Estimated by a model fitted to DFT

Compound & Symmetry & Case & Theory & Remark & Result \\
\hline
α-quartz GeO₂ & No. 152 & vacancy on the germanium sublattice neighboring a lithium dopant on a germanium site & ML-predicted DFT-HSE06 & - & association energy (positive if bound) for Fermi level at the conduction band minimum -3.93 eV \\
HfZrO₄ & No. 7 & yttrium dopant on a hafnium site neighboring a barium dopant on a zirconium site, chemically ordered alloy & surrogate DFT-HSE06 & shallow levels aren't counted & donor level (+1/0) above Ev 0.68 eV \\
monoclinic HfO₂ & - & interstitial cobalt atom neighboring a zirconium dopant on a hafnium site & estimated DFT-HSE06 & - & association energy (positive if bound) for (Zr_Hf-Coᵢ)⁺² formed from Zr_Hf⁰ + Coᵢ⁺² 0.01 eV \\
beta-Ga2O3 & C2/m & vacancy of O next to interstitial Ga & ML-predicted DFT-HSE06 & shallow levels aren't counted & transition level (+5/+3) above Ev 1.47 eV \\
4H-SiC & No. 186 & copper dopant on a carbon site neighboring a beryllium dopant on a silicon site & ML-DFT-HSE06 & - & association energy (positive if bound) for (Be_Si-Cu_C)⁺¹ formed from Be_Si⁰ + Cu_C⁺¹ 3.16 eV \\
Ge & - & substitutional magnesium neighboring substitutional aluminum & ML-DFT-HSE06 & shallow levels aren't counted & acceptor level (0/-1) above Ev 0 eV \\
wurtzite GaN & P63mc & interstitial Cr next to interstitial Ga & ML-estimated DFT-HSE06 & - & association energy (positive if bound) for (Crᵢ-Gaᵢ)⁺⁵ formed from Crᵢ⁺² + Gaᵢ⁺³ -1.76 eV \\
rutile SnO₂ & No. 136 & antimony dopant on a tin site neighboring a lithium dopant on a tin site & ML-predicted DFT-HSE06 & - & association energy (positive if bound) for Fermi level at the conduction band minimum 1.42 eV \\
monoclinic ZrO₂ & - & interstitial hydrogen atom neighboring a silicon dopant on an oxygen site & estimated DFT-HSE06 & - & association energy (positive if bound) for (Si_O-Hᵢ)⁺³ formed from Si_O⁺² + Hᵢ⁺¹ 0.87 eV \\
AlN & - & interstitial iron atom neighboring a lanthanum dopant on an aluminum site & ML-estimated DFT-HSE06 & - & association energy (positive if bound) for (La_Al-Feᵢ)⁰ formed from La_Al⁰ + Feᵢ⁰ 0.33 eV \\
C & No. 227 & substitutional chlorine neighboring substitutional beryllium & ML-predicted DFT-HSE06 & shallow levels aren't counted & double donor level (+2/+1) below Ec 4.93 eV \\
zinc-blende ZnS & - & migration of the nitrogen interstitial, q=0 & estimated DFT-r2SCAN & - & migration barrier 1.51 eV \\
rock-salt ZrN & - & migration of the Pt_N–V_N pair & ML-DFT-r2SCAN & - & migration barrier 3.72 eV \\
alpha-quartz SiO₂ & - & phosphorus dopant on a silicon site neighboring a niobium dopant on a silicon site & estimated DFT-HSE06 & shallow levels aren't counted & acceptor level (0/-1) below Ec 1.41 eV \\
rhombohedral LaAlO₃ & - & migration of the boron interstitial, q=-1 & estimated DFT-HSE06 & - & migration barrier 1.92 eV \\
CaF₂ & No. 225 & interstitial copper atom neighboring a zinc dopant on a calcium site & ML-predicted DFT-HSE06 & - & association energy (positive if bound) for (Zn_Ca-Cuᵢ)⁻³ formed from Zn_Ca⁻² + Cuᵢ⁻¹ 0.13 eV \\
GaAs & - & vacancy on the arsenic sublattice neighboring a tantalum dopant on a gallium site & estimated DFT-HSE06 & shallow levels aren't counted & donor level (+1/0) above Ev 0.78 eV \\
theta-Al2O3 & C2/m & Mg on Al's site next to Re on Al's site & ML-predicted DFT-HSE06 & - & association energy (positive if bound) for neutral defects 4.08 eV \\
h-BN & P63/mmc & Cu on B's site next to P on B's site & estimated DFT-HSE06 & - & association energy (positive if bound) for (Cu_B-P_B)⁺¹ formed from Cu_B⁻¹ + P_B⁺² 2.37 eV \\
cubic Y₂O₃ & No. 206 & zinc dopant on an yttrium site neighboring a carbon dopant on an oxygen site & ML-predicted DFT-HSE06 & shallow levels aren't counted & transition level (+1/-1) above Ev 3.69 eV \\
anatase TiO2 & I41/amd & Ca on Ti's site next to interstitial Cl & ML-DFT-HSE06 & - & association energy (positive if bound) for (Ca_Ti-Clᵢ)⁻³ formed from Ca_Ti⁻² + Clᵢ⁻¹ 0.37 eV \\
MgO & - & vacancy on the magnesium sublattice neighboring a carbon dopant on an oxygen site & ML-predicted DFT-HSE06 & shallow levels aren't counted & double donor level (+2/+1) below Ec 4.29 eV \\
zinc-blende InP & F-43m & Ga on P's site next to a vacancy of In & estimated DFT-HSE06 & - & association energy (positive if bound) for (Ga_P-V_In)⁻¹ formed from Ga_P⁰ + V_In⁻¹ 2.54 eV \\
sinoite (Si₂N₂O) & - & interstitial carbon atom neighboring a gallium dopant on a nitrogen site & ML-estimated DFT-HSE06 & shallow levels aren't counted & acceptor level (0/-1) above Ev 4.19 eV \\